Surrogate-model predictions

With estimated r2SCAN+rVV10, we obtain for an YSi(010) (Cmcm)/Ca3PN(110) (Pm-3m) stack (remark: this method failed a lab check: work of separation) an ideal work of separation (W_sep) of 1.3 J/m2.
Calculations on a Pa(110) (I4/mmm)/MnPt(110) (P4/mmm) stack with estimated r2SCAN+rVV10 yield an ideal work of separation (W_sep) of 4.2 J/m2.
With estimated r2SCAN+rVV10, we obtain for a CuSe2(001) (Pnnm)/ScVO4(110) (I41/amd) stack (remark: this method failed a lab check: work of separation) an ideal work of separation (W_sep) of 0.3 J/m2.
With estimated r2SCAN+rVV10, we obtain for a ZrB2(11-20) (P6/mmm)/ScB12(110) (Fm-3m) stack an ideal work of separation (W_sep) of 4.5 J/m2.
Calculations on a NiAs(10-11) (P63/mmc)/InSe(0001) (P63/mmc) stack with estimated r2SCAN+rVV10 (remark: this method failed a lab check: work of separation) yield an ideal work of separation (W_sep) of 0.7 J/m2.
With estimated r2SCAN+rVV10, we obtain for a Ti3Al(20-21) (P63/mmc)/FePt(001) (P4/mmm) stack an ideal work of separation (W_sep) of 5.7 J/m2.
With estimated r2SCAN+rVV10, we obtain for a Pd(110) (Fm-3m)/ScPt3(110) (Pm-3m) stack an ideal work of separation (W_sep) of 4.7 J/m2.
Calculations on Pt(111) on TiO2(110) (brookite structure) with estimated r2SCAN+rVV10 (remark: this method failed a lab check: a work of adhesion's change between two substrates) yield a separation work of 0.9 J/m2.